Machine-learning estimates, not calculations

Hf0.5Zr0.5O2 in hafnia's polar orthorhombic form, with Hf and Zr in alternate (001) planes, first-neighbour pair formed by Ca at a site normally held by Zr and the Ti_Hf substitutional defect
functional: ML-HSE06
binding energy (positive if they attract) (Ca_Zr(0) + Ti_Hf(0) → Ca_Zr–Ti_Hf(0)): 0.46 eV

zinc-blende AlAs, first-neighbour pair formed by an extra Al atom between lattice sites and one Zn atom in place of a host Al atom
functional: ML-estimated HSE06
binding energy associated with Zn_Al(-1) + Al_i(+1) → Zn_Al–Al_i(0): 0.64 eV

wurtzite BeO, Te_O substitution next to a titanium atom occupying a beryllium site
functional: surrogate HSE06
binding energy associated with Te_O(0) + Ti_Be(+2) → Te_O–Ti_Be(+2): 1.25 eV

silicon, nearest-neighbour configuration of the C_Si substitutional defect and one Ba atom in place of a host Si atom
functional: ML-predicted HSE06
pair binding energy at total charge -1: 1.49 eV

In0.5Ga0.5As, with In and Ga in alternate (001) planes (the real alloy is mostly random), Be on Ga's site next to Sr on Ga's site
functional: ML-estimated HSE06
binding energy (positive if they attract) (between neutral defects): 0.49 eV

wurtzite GaN, Zr in place of one Ga atom next to a Na interstitial
functional: ML-estimated HSE06
equilibrium binding energy at the valence band's top: -0.36 eV

diamond, bismuth replacing a carbon atom paired with a nickel atom at an interstitial site
functional: estimated HSE06
binding energy (positive if they attract) (Bi_C(-1) + Ni_i(0) → Bi_C–Ni_i(-1)): 1.74 eV

wurtzite AlN (space group P63mc), complex of substitutional Y on the Al sublattice and a K_i interstitial
functional: estimated HSE06
binding energy evaluated at the conduction band's bottom: 0.59 eV

rutile GeO2, Ge at an interstitial site paired with the C-on-O substitution at nearest-neighbour distance
functional: ML-predicted HSE06
binding energy, neutral complex from neutral partners: 5.4 eV

beta-Si3N4, S replacing a N atom next to a Zr atom occupying a Si site
functional: surrogate HSE06
charge-conserving binding energy for S_N(+1) + Zr_Si(0) → S_N–Zr_Si(+1): 0.17 eV

α-Al2O3, Cl at a site normally held by O immediately neighbouring an extra O atom between lattice sites
functional: ML-predicted HSE06
pair binding energy (Cl_O(+1) + O_i(0) → Cl_O–O_i(+1)): 0.4 eV

rhombohedral LaAlO3, N on O's site next to Si on La's site
functional: ML-HSE06
complex binding energy for total charge -2: 0.5 eV

4H-SiC, O occupying one Si site next to Ga at a site normally held by C
functional: surrogate HSE06
complex binding energy with E_F at the valence band's top: 1.75 eV

rutile TiO2 (space group P42/mnm), interstitial Cr next to interstitial Ti
functional: ML-predicted HSE06
binding energy of the neutral pair: 0.86 eV

monoclinic ZrO2, Ba on Zr's site next to interstitial Fe
functional: ML-HSE06
charge-conserving binding energy for Ba_Zr(0) + Fe_i(+3) → Ba_Zr–Fe_i(+3): 0.35 eV

HfO2 (space group Pca21), calcium at a hafnium site paired with a hydrogen interstitial
functional: surrogate HSE06
binding energy (positive if they attract) (Ca_Hf(-2) + H_i(+1) → Ca_Hf–H_i(-1)): 0.65 eV

fluorite CaF2, Ba_Ca-Cu_Ca pair
functional: surrogate HSE06
binding energy of the pair in charge state -3: 0.38 eV

hafnon, HfSiO4, Ga occupying one Hf site as a nearest neighbour of one Mn atom in place of a host Hf atom
functional: ML-HSE06
energy gain upon Ga_Hf(0) + Mn_Hf(+1) → Ga_Hf–Mn_Hf(+1): 0.44 eV

bixbyite In2O3, Mn interstitial in the first coordination shell of a single Al atom replacing In
functional: ML-HSE06
stabilization energy of the pair in Al_In(0) + Mn_i(+2) → Al_In–Mn_i(+2): 0.55 eV

MgO (space group Fm-3m), interstitial F next to interstitial N
functional: ML-predicted HSE06
binding energy of the +1 complex: 1.89 eV

zircon, ZrSiO4, substitutional Y on the Zr sublattice next to an extra, interstitial Li atom
functional: ML-estimated HSE06
binding energy with pair and constituents neutral: 6.29 eV

hexagonal La2O3, Y on La's site next to interstitial Li
functional: estimated HSE06
binding energy (positive if they attract) (between neutral defects): 0.21 eV

litharge-type SnO, Li interstitial beside Zn in place of one Sn atom
functional: surrogate HSE06
binding energy (positive if they attract) (Zn_Sn(0) + Li_i(+1) → Zn_Sn–Li_i(+1)): 0.24 eV

alpha-quartz SiO2 (space group P3221), Cd on Si's site next to Ga on Si's site
functional: surrogate HSE06
binding energy associated with Cd_Si(-1) + Ga_Si(-1) → Cd_Si–Ga_Si(-2): -0.35 eV